Estimates, from a fitted model

VCu₁₀Si₂ has an ML-estimated elastic constant c11 that is 500 GPa.
Yb3O (room temperature) — ML-estimated elastic constant C11: 75 GPa
The ML-estimated stiffness coefficient C11 of YGeN is 200 GPa.